Rough figures, taken from calculations and perturbed at random

Calculations on Al migration by the vacancy mechanism in HfO2 [Pca21] (polar orthorhombic, on Hf's site, paired with a vacancy of Hf, charge -5) with approximate r2SCAN (remark: The guest and the vacancy have formal charges of one sign, so they may repel, and be kept together only by the definition) yield a kinetic barrier to long-range diffusion (along [0 0 1]) of 1.72 eV. Calculations on the F_O-V_Al complex in sapphire (Al2O3) with approximate HSE06 (remark: v_Al can rearrange into a lower defect) yield a binding energy (positive if they attract) (F_O(+1) + v_Al(-3) → F_O–v_Al(-2)) of 2.22 eV. Calculations on substitutional oxygen on the nitrogen sublattice beside arsenic at a nitrogen site in alpha-GaN with approximate HSE06 yield a transition level above valence band (+2/+1) of -0.17 eV.